Neural-network predictions for possibly hypothetical materials.

| compound | space group | functional | remark | predicted band gap [eV] |
|---|---|---|---|---|
| HgCdSe2 | Cm | ML-HSE06 | - | 0.6 |
| PrGeH | Cmcm | ML-HSE06 | 4f levels left out | 0.0 |
| Ti$_{2}$SiF$_{8}$ | C2/m | ML-HSE06 | - | 1.9 |
| CuCNH$_{2}$S$_{2}$ | P2$_{1}$2$_{1}$2$_{1}$ | ML-HSE06 | - | 2.8 |
| Fe$_{2}$NaRbCs$_{4}$Cl$_{12}$ | I4/mmm | ML-HSE06 | - | 3.2 |
| N-apatite (Gd$_{5}$Si$_{3}$O$_{12}$N) | - | ML-HSE06 | - | 4.0 |
| ZrBa$_{2}$O$_{4}$ | I4/mmm | ML-G0W0 with spin-orbit coupling | - | 5.2 |
| SiGe2As4 | P-42m | ML-HSE06 | - | 0.2 |